Q: What does ML-r²SCAN give for Y4SiC3 [P63/mmc]?
A: The reflectance (λ = 650 nm) is 48.4 %.

Task: estimate the ML-r²SCAN result for Ta2ZrSb8 [No. 12].
Answer: reflectance (λ = 650 nm) 51.3 %

Task: estimate the ML-r²SCAN result for Zn3RuSc3Si2 [No. 189].
Answer: reflectance (λ = 650 nm) 47.0 %

Q: What does ML-r²SCAN give for AuFe2Zn11La11 [No. 166]?
A: The reflectance (λ = 650 nm) is 61.5 %.

Q: What does ML-r²SCAN give for ZnCa2Sr5 [No. 55]?
A: The reflectance (λ = 650 nm) is 72.2 %.

Q: What does ML-r2SCAN+rVV10 give for NaCl-type chromium monotelluride?
A: The reflectance (λ = 650 nm) is 24.2 %.

Q: What does ML-r²SCAN give for InNb2Mg2 [No. 12]?
A: The reflectance (λ = 650 nm) is 57.9 %.

Task: estimate the ML-r²SCAN result for SSn3 [I4/mmm].
Answer: reflectance (λ = 650 nm) 65.0 %

Task: estimate the ML-r2SCAN+rVV10 result for Pd3Bi16Ni3Y8 [No. 63].
Answer: reflectance (λ = 650 nm) 55.0 %

Task: estimate the ML-r²SCAN result for SrLa2Ta2As3Rh2 [No. 166].
Answer: reflectance (λ = 650 nm) 42.2 %

Task: estimate the ML-r²SCAN result for RhAg24In3Y8 [No. 51].
Answer: reflectance (λ = 650 nm) 65.5 %

Task: estimate the ML-r²SCAN result for IrPt3 [No. 123].
Answer: reflectance (λ = 650 nm) 79.6 %

Task: estimate the ML-r²SCAN result for Ru4CaSi3 [No. 1].
Answer: reflectance (λ = 650 nm) 48.1 %

Q: What does ML-r²SCAN give for LaAl2 (lanthanum dialuminide) [No. 141]?
A: The reflectance (λ = 650 nm) is 52.3 %.

Q: What does ML-r²SCAN give for Al4CuCo3 [No. 123]?
A: The reflectance (λ = 650 nm) is 51.4 %.

Task: estimate the ML-r²SCAN result for ZnMg6Sb [No. 38].
Answer: reflectance (λ = 650 nm) 76.7 %

Task: estimate the ML-r²SCAN result for Cu2Rh3Sc [No. 191].
Answer: reflectance (λ = 650 nm) 69.2 %

Q: What does ML-r²SCAN give for CuHf2As2 [No. 194]?
A: The reflectance (λ = 650 nm) is 51.1 %.

Q: What does ML-r²SCAN give for ZnIrCoTa [No. 119]?
A: The reflectance (λ = 650 nm) is 50.8 %.

Q: What does ML-r2SCAN+rVV10 give for La6Rh2SeZn3 [No. 12]?
A: The reflectance (λ = 650 nm) is 53.3 %.

Task: estimate the ML-r²SCAN result for Cu4ScY2Si4 [No. 71].
Answer: reflectance (λ = 650 nm) 48.5 %

Task: estimate the ML-r²SCAN result for AgHfGe2 [No. 129].
Answer: reflectance (λ = 650 nm) 60.1 %

Q: What does ML-r²SCAN give for Pt2Sn3Ni6Ti [No. 8]?
A: The reflectance (λ = 650 nm) is 57.6 %.

Q: What does ML-r²SCAN give for MgAg2La8 [No. 12]?
A: The reflectance (λ = 650 nm) is 68.7 %.